# Estimates from a network trained on simulations for real and hypothetical materials (not calculations)

Calculations on Al₂AuLa₈ (No. 12) with ML-r2SCAN meta-GGA yield a bulk modulus of 37.2 GPa.

Calculations on Co4Tc7Si6 (Im-3m) with ML-r2SCAN meta-GGA yield a shear modulus of 122 GPa.

Calculations on TaSbO4 (I-4) with ML-r2SCAN meta-GGA yield an estimated band gap of 3.88 eV.

Calculations on InGaSe3 (Cc) with ML-r²SCAN+rVV10 yield a mean electron mass of 0.182 m_e.

With ML-DD-RSH-CAM, we obtain for a Eu dopant on a Hg site in AgCuGeHgS₄ (No. 82) (remark: further charges may be stable) a transition level above valence band (+1/0) of 0.56 eV.

With ML-HSE06 hybrid DFT, we obtain for an Au dopant on a Ge site in germanium oxide (GeO₂) (No. 136) (remark: further charges may be stable) a transition level above valence band (0/-1) of 2.06 eV.

With ML-r²SCAN+rVV10, we obtain for Ag(001) on BaWO4(101) (scheelite structure) (remark: this method failed a lab check) a work of separation of 0.44 J/m².

Calculations on C₄H₈Br₄O₂Sn (No. 60) with ML-r²SCAN+rVV10 yield a mean electron mass of 1.15 m_e.